The numbers that follow are not calculations or measurements: all are machine-learned estimates of what the specified method would give. Some random noise has been added.

Checked the estimated r2SCAN dopant segregation energy (best interface site relative to the semiconductor interior, negative if the interface is preferred) for B substituting for Si at the interface that SiGe(110) forms with ScIr (remark: an idealized interface) and got -0.20 eV.
With exchange and correlation described by estimated HSE06, the binding energy for the first-neighbour pair formed by Pd at a site normally held by In and Zn occupying one In site in bixbyite In2O3 (remark: all defects neutral) is about 0.7 eV.
For interstitial B trapped at a vacancy on the Ga sublattice in β-Ga2O3, the estimated HSE06 neutral complex binding energy is 8.9 eV.
With the estimated HSE06 functional, the pair binding energy (energy of the isolated neutral defects minus that of the neutral pair) for a single Zn interstitial in the first coordination shell of interstitial Pt in cubic BN works out to about 2.47 eV.
We report the estimated r2SCAN+rVV10 interfacial work of separation for Pb(111) bonded to ruthenium diboride-type RuB2(110) with 2.7 atoms of Cl per square nanometre in between (remark: this method has passed no lab check, and failed one on pairs that react) as 0.9 J/m².
